compound & symmetry & theory & birefringence at long wavelengths \\
\hline
rubidium hydrogen sulfate & No. 14 & ML-r2SCAN shifted to the HSE06 gap & 0.0249 \\
BiPd2F11 & No. 140 & ML-r2SCAN shifted to the HSE06 gap & 0.039 \\
BaCd(O2)2 & I41/a & ML-r2SCAN shifted to the HSE06 gap & 0.070 \\
Na4TiSe4 & No. 121 & ML-r2SCAN+rVV10 shifted to the HSE06 gap & 0.0128 \\
AgCrTiSe4 & No. 46 & ML-r2SCAN shifted to the HSE06 gap & 0.34 \\
Tl2ZnCl4 & Pnma & ML-r2SCAN+rVV10 shifted to the HSE06 gap & 0.036 \\
Tl3HgZn2F9 & P-3m1 & ML-r2SCAN shifted to the HSE06 gap & 0.0018 \\
CdCuMg14O16 & No. 47 & ML-r2SCAN shifted to the HSE06 gap & 0.110 \\
C11H11ClFeSi & No. 9 & ML-r2SCAN+rVV10 shifted to the HSE06 gap & 0.075 \\
NaCa2LaO4 & No. 10 & ML-r2SCAN shifted to the HSE06 gap & 0.049 \\
BiScSe3 & No. 11 & ML-r2SCAN shifted to the HSE06 gap + spin-orbit coupling & 0.31 \\
NaSrNbNiAs2O10 & No. 7 & ML-r2SCAN+U shifted to the HSE06 gap & 0.034 \\
Sr2BiInS5 & Pba2 & ML-r2SCAN shifted to the HSE06 gap + spin-orbit coupling & 0.121 \\
LiMn(CO3)2 & No. 148 & ML-r2SCAN+U shifted to the HSE06 gap & 0.42 \\
SrCaLuAlO5 & No. 11 & ML-r2SCAN shifted to the HSE06 gap & 0.0211 \\
Cs3Fe2NiAgBr13 & No. 12 & ML-r2SCAN+U+rVV10 shifted to the HSE06 gap & 0.47 \\
RaInBi & No. 156 & ML-r2SCAN+rVV10 shifted to the HSE06 gap & 0.84 \\
BaSrBe2Zn2N4 & P-1 & ML-r2SCAN shifted to the HSE06 gap & 0.119 \\
C26H26BrN3O3 & No. 1 & ML-r2SCAN+rVV10 shifted to the HSE06 gap & 0.230 \\
PbHfGe2O7 & No. 5 & ML-r2SCAN shifted to the HSE06 gap + spin-orbit coupling & 0.060 \\
Y2PtO4(TeO3)2 & No. 2 & ML-r2SCAN shifted to the HSE06 gap & 0.149 \\
Rb2Ta2P2S11 & P21/m & ML-r2SCAN+rVV10 shifted to the HSE06 gap & 0.155 \\
Rb5I3Cl2 & C2/m & ML-r2SCAN shifted to the HSE06 gap + spin-orbit coupling & 0.0036 \\
CeFe4O6(OH)2Cl & No. 9 & ML-r2SCAN+U shifted to the HSE06 gap & 0.054 \\
H18C14S5N10O3 & No. 4 & ML-r2SCAN+rVV10 shifted to the HSE06 gap & 0.29 \\
Ba6La2Ga3Ag3S18 & Cmm2 & ML-r2SCAN+rVV10 shifted to the HSE06 gap & 0.128 \\
Sb6H19N4O7As & P21 & ML-r2SCAN+rVV10 shifted to the HSE06 gap & 0.086 \\
Cu2VO3(AsO4) & No. 8 & ML-r2SCAN shifted to the HSE06 gap & 0.177 \\
BeGa2Se4 & I-4 & ML-r2SCAN shifted to the HSE06 gap & 0.0165 \\
K2LiCa3As3 & No. 62 & ML-r2SCAN shifted to the HSE06 gap & 0.034 \\
Sr12Sc3Al8Sb3O36 & Pm & ML-r2SCAN shifted to the HSE06 gap & 0.0126 \\
K2Pb2US6 & No. 12 & ML-r2SCAN+rVV10 shifted to the HSE06 gap & 0.36 \\